Estimated by a model fitted to DFT

With ML-predicted r2SCAN+rVV10, we obtain for trigonal MgO$_2$H$_2$(0001) on a hexagonal Li$_3$P(0001) substrate a work of separation of 0.59 J/m². With ML-predicted r2SCAN+rVV10, we obtain for Fm-3m Ir(100) on Pbam Y4C5(010) a work of separation of 4.47 J/m². Calculations on R-3m As(0001) on Pm-3m PrHg(111) with ML-predicted r2SCAN+rVV10 yield a work of separation of 1.84 J/m². Calculations on hexagonal Mg(0001) on a CsCl-type SmRh(111) substrate with ML-predicted r2SCAN+rVV10 yield a work of separation of 2.2 J/m². Calculations on tetragonal ZnP$_2$(001) on a tetragonal HfO$_2$(100) substrate with ML-predicted r2SCAN+rVV10 yield a work of separation of 0.74 J/m². With ML-predicted r2SCAN+rVV10, we obtain for orthorhombic Ru$_2$Si(010) on a cubic C(110) substrate (remark: this method failed a lab check: work of separation) a work of separation of 4.46 J/m². With ML-predicted r2SCAN+rVV10, we obtain for P63/mmc NbSe2(0001) on P4/mmm TiAlN2(001) [rock salt (100)] a work of separation of 1.96 J/m². With ML-predicted r2SCAN+rVV10, we obtain for Cu(001) on top of Sr-ended SrZrO$_3$(101) (orthorhombic perovskite type) (remark: this method failed a lab check: a work of adhesion's change between two substrates) a work of separation of 0.98 J/m². With ML-predicted r2SCAN+rVV10, we obtain for Ag(001) on top of Si$_2$N$_2$O(110) (sinoite type) (remark: this method failed its lab check) a work of separation of 1.18 J/m². With ML-predicted r2SCAN+rVV10, we obtain for Be(0001) on top of V-ended V$_3$Si(111) (A15 type) (remark: this method has passed no lab check, and failed one on pairs that react) a work of separation of 3.87 J/m². With ML-predicted r2SCAN+rVV10, we obtain for cubic CdS(110) on a tetragonal AlInAs$_2$(112) [zincblende (110)] substrate a work of separation of 1.42 J/m². Calculations on tetragonal MoSi$_2$(101) on a cubic Li$_3$Sb(100) substrate with ML-predicted r2SCAN+rVV10 (remark: this method failed a lab check: work of separation) yield a work of separation of 1.45 J/m². Calculations on monoclinic Ta$_6$S(100) on a 413 MAX phase AlTi$_4$N$_3$(0001) substrate with ML-predicted r2SCAN+rVV10 yield a work of separation of 4.1 J/m². Calculations on Sr(111) on top of ThO$_2$(111) (fluorite type) with ML-predicted r2SCAN+rVV10 (remark: this method failed a lab check: a work of adhesion's change between two substrates) yield a work of separation of 0.6 J/m². With ML-predicted r2SCAN+rVV10, we obtain for Rh(001) on top of ZrO$_2$(111) (baddeleyite structure) (remark: this method failed a lab check: a work of adhesion's change between two substrates) a work of separation of 1.62 J/m². Calculations on cubic ZrIr$_3$(100) on a tetragonal Bi$_2$OS$_2$(001) substrate with ML-predicted r2SCAN+rVV10 (remark: this method failed a lab check: work of separation) yield a work of separation of 2.48 J/m².